ordered SrSi0.5Sn1.5 [Cmmm, #65] | ML-r²SCAN | Debye temperature 224 K